Estimates for ideal, clean interfaces

With estimated r2SCAN+rVV10, we obtain for a L12-ordered CuAu₃(110)/cubic TiPtGe(100) stack (remark: this method failed a lab check: work of separation) a work of separation of 3 J/m².

With estimated r2SCAN+rVV10, we obtain for a L12-ordered CuAu₃(110)/hexagonal NbB₂(0001) stack a work of separation of 3.9 J/m².

Calculations on a tetragonal TiAl(101)/trigonal CaCd₂As₂(0001) stack with estimated r2SCAN+rVV10 (remark: this method failed a lab check: work of separation) yield a work of separation of 1.6 J/m².

Calculations on an orthorhombic Ir₂Si(001)/cubic TiC(100) stack with estimated r2SCAN+rVV10 yield a work of separation of 3.1 J/m².

With estimated r2SCAN+rVV10, we obtain for a tetragonal BaO₂(001)/rhombohedral Ga₂O₃(101̄1) stack a work of separation of 0.8 J/m².

With estimated r2SCAN+rVV10, we obtain for a cubic GaP(110)/cubic BaF₂(110) stack a work of separation of 0.4 J/m².

Calculations on a t-HfO₂(101)/hexagonal CaIn₂P₂(0001) stack with estimated r2SCAN+rVV10 yield a work of separation of 1 J/m².

Calculations on Rh(001) on Ca-ended CaZrO3(010) (orthorhombic perovskite structure) with estimated r2SCAN+rVV10 (remark: this method failed a lab check: a work of adhesion's change between two substrates) yield a work of separation of 1.5 J/m².